Approximate values from a learned model for known or invented materials

Compound; Symmetry; Functional; Elastic stiffness C11 [GPa]
Fr2CuCrS4; #70; ML-r2SCAN+rVV10; 58